Approximate values from a learned model for possibly hypothetical materials:

In0.375Ga0.625As/Al0.25Ga0.75Sb on CdSe(110) by ML-HSE06 + SOC (remark: this method failed a lab check) => valence band discontinuity ΔEv (positive if higher in In0.375Ga0.625As) -0.3 eV
Ca3ScAlSiS8 in P2_1/c, no. 14 by ML-r2SCAN+rVV10 => average electron effective mass 2.4 m_0
RbGa5 in Pmn2_1, no. 31 by ML-r2SCAN meta-GGA => r2SCAN plasma frequency 2.7 eV
CsSr(CO3)F in P-62m, no. 189 by ML-r2SCAN meta-GGA => average electron effective mass 0.6 m_0
CaLiNbS4 in I-4, no. 82, (123) face by ML-r2SCAN meta-GGA => VBM depth below vacuum 6.4 eV
amorphous Hf10As7Sb83 by ML-r2SCAN+rVV10 (remark: a learned potential made the glass) => ρ 6.6 g/cm³
tetragonal YSi2 (101)/cubic Gd2Sn2O7 (110) by ML-r2SCAN+rVV10 with HSE06 band edges (remark: this method failed a lab check; 4f levels left out) => n-SBH 1.0 eV
Re in P63/mmc, dilute Al solute by ML-r2SCAN meta-GGA => solution energy relative to the elemental solute -0.2 eV
hexagonal LiNbO2 (0001) with a cubic TiRu (110) overlayer by ML-r2SCAN+rVV10 (remark: this method failed a lab check) => work per unit area to separate the interface into two free surfaces 0.9 J/m^2
LaCeMg2Pt2 in I4/mmm by ML-r2SCAN meta-GGA => K0 72 GPa
Pb2ZnSi2O7 in Fddd, no. 70 by ML-r2SCANh => estimated energy band gap 4.4 eV
C14H9IrBr4O2 in P-1 by ML-r2SCAN+rVV10 => average electron effective mass 5 m_0
bismuth sulphide (Bi2S3) in P-3m1, no. 164, V(Bi) defect by ML-r2SCAN with HSE06 band edges (remark: further charges may be stable) => E(+1/0) - E_VBM 0.7 eV
tetragonal AuBr (001)/tetragonal K2HgO2 (110) interface, fit 3 by ML-r2SCAN+rVV10 with HSE06 band edges => valence band discontinuity ΔEv (positive if higher in AuBr) -0.2 eV
Ti3Mn4RhO16 in P-42_1m, no. 113 by ML-HSE06 hybrid DFT => estimated energy band gap 1.2 eV
cubic ZrO2 (111)/cubic BAs (110) interface by ML-r2SCAN+rVV10 with HSE06 band edges => valence band discontinuity ΔEv (positive if higher in ZrO2) -3.6 eV
Ga3SiSO8 in P-1, no. 2 by ML-r2SCAN meta-GGA => K0 80 GPa
N2Zn2O5/GaN stack by ML-r2SCAN with hybrid band edges (remark: a learned potential made the glass; this method failed a lab check) => conduction band offset (N2Zn2O5 relative to GaN) 1.6 eV
RbK(OH)2 in P2_1, no. 4 by ML-r2SCAN+rVV10 => K0 28 GPa
Rb4KTl3Br8 in P-1 by ML-r2SCAN+rVV10 => average electron effective mass 0.7 m_0
amorphous 59ZrO2·41TiO2 by ML-r2SCAN+rVV10 (remark: a learned potential made the glass) => ρ 4.9 g/cm³
PbClF3 in P-6m2 by ML-PBE0 => high-frequency relative permittivity 3.1
amorphous 83SiO2·9.4Y2O3·7.6P2O5 by ML-r2SCAN+rVV10 (remark: a learned potential made the glass) => formation energy per atom -3.0 eV per atom
Zn5SeO4 in I-4m2, no. 119, O(i) defect by ML-HSE06 hybrid DFT (remark: further charges may be stable) => E(+1/0) - E_VBM 0.4 eV